Formula; Symmetry; System; Theory; Ionization potential (IP) [eV]
orthorhombic calcium arsenide (CaAs2); Pna2_1, No. 33; (201) surface plane; ML-r2SCAN meta-GGA; 3.87
ZnHg3Te4; P-43m; (100) surface; ML-r2SCAN meta-GGA; 5.20
orthorhombic N2 O3 Sn3 (110); Cmcm, No. 63; -; ML-r2SCAN meta-GGA; 6.16
monoclinic Al1 B1 N2 (111); P2, No. 3; -; ML-r2SCAN+rVV10; 5.51
tetragonal Al2 As3 Ga2 Li1 Se2 (001); I-4m2, No. 119; -; ML-r2SCAN+rVV10; 3.96
MoB2S6; C2; (100) surface; ML-r2SCAN meta-GGA; 5.94
Zr3TiO8; P-1; (21-1) surface; ML-r2SCAN meta-GGA; 7.02
monoclinic C2 O4 Ra1 (100); P2_1/c, No. 14; -; ML-r2SCAN meta-GGA; 6.09
LaNb2O6; P21/c; (001) surface; ML-r2SCAN meta-GGA; 3.84
rhombohedral Ge1 Sr4 Te5 (11-20); R3m, No. 160; -; ML-r2SCAN+rVV10; 4.44
RaHgTe2; Pa-3; (100) surface; ML-r2SCAN+rVV10; 5.36
hexagonal Be1 C1 N2 (11-20); P6_3cm, No. 185; -; ML-r2SCAN meta-GGA; 6.03
triclinic Ra2P2O7·2H2O (110); P-1, No. 2; -; ML-r2SCAN+rVV10; 6.26
Mg2NbN3; P42/mnm; (110) surface; ML-r2SCAN meta-GGA; 4.67
tetragonal silver zinc gallium sulfide (AgZnGaS3); I-42d, No. 122; (110) surface plane; ML-r2SCAN+rVV10; 6.26
orthorhombic copper beryllium oxide (Cu2BeO3); Pmmn, No. 59; (010) surface plane; ML-r2SCAN meta-GGA; 5.35
K3TlY2S6; C2/m; (131) surface; ML-r2SCAN meta-GGA; 5.06
tetragonal Ge1 O40 Sr24 Ti7 (112); I-4m2, No. 119; -; ML-r2SCAN meta-GGA; 3.59
Bi4Al6O15; C2/c; (001) surface; ML-r2SCAN meta-GGA; 5.53
cubic N2 O6 Zn1 (111); Pa-3, No. 205; -; ML-r2SCAN meta-GGA; 8.02
monoclinic Ge1 P3 Si1 Sr2 (11-1); P2_1/c, No. 14; -; ML-r2SCAN+rVV10; 3.69
monoclinic scandium niobium nitride (Sc5Nb3N10); C2/m, No. 12; (131) surface plane; ML-r2SCAN meta-GGA; 4.42
orthorhombic C6H7ClO3 (001); Pnma, No. 62; -; ML-r2SCAN+rVV10; 5.91
hexagonal C4 Ga4 Ge1 (10-10); P6_3mc, No. 186; -; ML-r2SCAN+rVV10; 4.50
orthorhombic thallium tin telluride (Tl2SnTe3); Pnma, No. 62; (120) surface plane; ML-r2SCAN meta-GGA; 4.73
trigonal calcium bromide (CaBr2); P-3m1, No. 164; (10-10) surface plane; ML-r2SCAN+rVV10; 7.50
monoclinic rubidium cadmium oxide (Rb2Cd2O3); P2_1/c, No. 14; (001) surface plane; ML-r2SCAN meta-GGA; 3.19
InGaO3; R-3; (0001) surface; ML-r2SCAN+rVV10; 6.74
monoclinic B2 Mg3 O13 U1 W2 (22-1); C2/c, No. 15; -; ML-r2SCAN meta-GGA; 4.37
RbAuTe; Pmma; (001) surface; ML-r2SCAN meta-GGA; 3.88
orthorhombic As2 O5 (121); Pnma, No. 62; -; ML-r2SCAN+rVV10; 8.91
orthorhombic barium cerium cobalt nitride (BaCe2CoN4); Cmcm, No. 63; (201) surface plane; ML-r2SCAN+rVV10; 2.82